All values below are estimates from a machine-learned model of what the named method would give, not calculations or measurements. Some random noise has been added.

For the segregation energy (dopant energy at the best interface site minus that inside the semiconductor) of the H interstitial sitting between the NiSi film and the Ge(001) surface (remark: an idealized interface), ML-predicted r2SCAN yields -1.21 eV.
The dopant segregation energy (best interface site relative to the semiconductor interior, negative if the interface is preferred) for the P_Si substitutional defect located at the SiGe(001)/amorphous Si0.6Ca0.4O1.16N0.29 boundary (remark: an idealized interface; a learned potential made the glass), according to ML-predicted r2SCAN, is about -0.47 eV.
For Sb on the Si sublattice where V3Pd meets Si(111) (remark: an idealized interface), ML-predicted r2SCAN gives the interface segregation energy (lowest-energy interface site minus semiconductor bulk site) as about -1.03 eV.
The ML-predicted r2SCAN functional places the interface segregation energy (referenced to the dopant inside the semiconductor, negative if the best interface site attracts it) for the La/Si(110) heterointerface hosting one S atom in place of a host Si atom (remark: an idealized interface) at -4.5 eV.
For reference, the ML-predicted r2SCAN best-site segregation energy (interface minus semiconductor interior) for the Cl interstitial at an interface site in the Nb/Si(110) stack (remark: an idealized interface) is about -2.9 eV.
Note that the ML-predicted r2SCAN interface segregation energy (lowest-energy interface site minus semiconductor bulk site) for the F_i defect at the junction of YC2 (relaxed from COD 1532420) and Si(110) (remark: an idealized interface) is -2.2 eV.
Going by ML-predicted r2SCAN, the segregation energy (negative when the best interface site is more stable than a site inside the semiconductor) for WGe2 on Si(111) with the W interstitial at the interface (remark: an idealized interface) should be -2.3 eV.
Note that the ML-predicted r2SCAN dopant segregation energy (positive if the dopant prefers the semiconductor interior to every interface site) for the PdIn/Ge(001) interface with substitutional Se (remark: an idealized interface) is about -1.6 eV.
The entry for an interstitial Fe atom at the buried interface of Nb-covered Si(110) (remark: an idealized interface) records the ML-predicted r2SCAN segregation energy per atom (most stable interface position minus a position inside the semiconductor) as -2.84 eV.
If ML-predicted r2SCAN is used for Mg substituting for Si sitting between the Yb film and the Si(110) surface (remark: an idealized interface), the resulting segregation energy (negative when the best interface site is more stable than a site inside the semiconductor) is -2.8 eV.
System: interstitial Ta at an interface site in the amorphous Ta0.8B0.2O2.3/Si3Ge(001) stack (remark: an idealized interface; a learned potential made the glass); functional: ML-predicted r2SCAN; interfacial segregation energy: about -0.1 eV.
With the ML-predicted r2SCAN functional, the segregation energy (minimum dopant energy over interface sites minus its energy within the semiconductor) for an extra Nb atom between lattice sites at the interface of Si(110) with an overlayer of NiSi2 (remark: an idealized interface) works out to about -2.5 eV.
Note that the ML-predicted r2SCAN interfacial dopant segregation energy for interstitial Hf located at the Si(001)/YRh2 boundary (remark: an idealized interface) is about -2.8 eV.
Question: For W at an interstitial site at the buried interface of amorphous SiO1.22N0.52-covered Si(001) (remark: an idealized interface; a learned potential made the glass), what is the dopant segregation energy in ML-predicted r2SCAN? Answer: -0.1 eV.
The ML-predicted r2SCAN number for the interface segregation energy (referenced to the dopant inside the semiconductor, negative if the best interface site attracts it) of the Hf interstitial in the interfacial region of TiPdGe/Si(001) (remark: an idealized interface) is -1.84 eV.
According to ML-predicted r2SCAN, the segregation energy (final minus initial energy as the dopant leaves the semiconductor interior for the best interface site) for an extra F atom between lattice sites at the TaGe2/Si(110) interface (remark: an idealized interface) equals about -1.5 eV.
